To the reader: each result here is what a machine-learned model estimates the named functional would give, not a calculation or measurement. Some random noise has been added.

In this work, the relaxed separation work (lower of the values for leaving the impurity on the film or on the substrate) for the W(110)/LaPO4(010) (monazite structure) interface with N at an areal density of 7.0 nm^-2 (remark: not checked against measurements) at the surrogate r2SCAN level is 0.6 J/m2.
With the surrogate HSE06 functional, the attachment energy (one extra neutral interstitial joining a neutral cluster, positive if bound) for a vacant site bordered by four Te in substitutional positions in Ge with the F interstitial attached works out to 1.7 eV.
For Nb(110) in contact with Ti2N(111) (anti-rutile structure) across an interface containing 2.3 atoms/nm² of C (remark: this method has passed no lab check, and failed one on pairs that react), the surrogate r2SCAN+rVV10 relaxed work of separation (impurity left on the energetically preferred surface) is about 3.85 J/m².
In the case of a vacancy on the Ce sublattice with one F atom in place of a host O atom as its nearest neighbour in fluorite CeO2 (remark: all defects neutral), the binding energy from surrogate HSE06 is about 2.9 eV.
For a single La atom replacing Ge adjacent to the Al_i defect in germanium (remark: all defects neutral), the pairwise binding energy expected from surrogate HSE06 is 1.92 eV.
Entry for the Ag(111)/VSi2(11-21) (C40 structure) junction incorporating an amount of O equivalent to 0.57 ML (remark: this method has passed no lab check, and failed one on pairs that react): surrogate r2SCAN+rVV10 relaxed separation work (lower of the values for leaving the impurity on the film or on the substrate) = 1.1 J/m².
The interfacial dopant segregation energy for one W atom in an interstitial position at the interface of Si(111) with an overlayer of TiOs (relaxed from COD 1537945) (remark: an idealized interface), according to surrogate r2SCAN, is -2.3 eV.
For an interstitial Ta atom in the interfacial region of BaSi/Ge(111) (remark: an idealized interface), surrogate r2SCAN gives the interfacial segregation energy as about -3.4 eV.
In this work, the neutral-state binding energy for Mo on the Ge sublattice as a nearest neighbour of H at a site normally held by Ge in germanium at the surrogate HSE06 level is about 2.3 eV.
For a system consisting of Cr on a host lattice site paired with substitutional Hf at nearest-neighbour distance in Si (Fd-3m), the surrogate HSE06 neutral binding energy (referenced to the two isolated neutral defects, positive if pairing is favoured) is 1.9 eV.
At the surrogate r2SCAN level, the solute segregation energy (energy with the dopant at its preferred interface site less that with it in the semiconductor) for a substitutional B atom at the SiGe(110) face beneath a layer of V3Ge (remark: an idealized interface) is -0.86 eV.
The energy of segregation (dopant at the optimal interface site minus dopant in the semiconductor) obtained with surrogate r2SCAN for the YRh5/Si(110) interface with the Cu_i defect (remark: an idealized interface) is about -1.1 eV.
At the surrogate r2SCAN level, the work of separation (relaxed separated slabs minus the joined interface, per unit area, with the impurity on its preferred side) for a film of Pt(111) on Ti-ended Ti2AlC(0001) (211 MAX structure) with S impurities at 1.1e15 cm⁻² at the interface (remark: not checked against measurements) is about 0.9 J/m².
The pair dissociation energy (energy needed to split the neutral pair into isolated neutral defects) that surrogate HSE06 assigns to a complex of one N atom in place of a host Si atom and Mn at a site normally held by Ge at nearest-neighbour separation in SiGe is 2.0 eV.
